Estimates for ideal, clean interfaces

| Compound | Functional | Remark | Work of separation [J/m²] |
|---|---|---|---|
| ScAuSn(100) with a NiMnSb(100) overlayer | ML-r2SCAN+rVV10 | this method failed a lab check: work of separation | 2.3 |
| NiSi₂(111) with a NbTe₄(100) overlayer | ML-r2SCAN+rVV10 | - | 0.6 |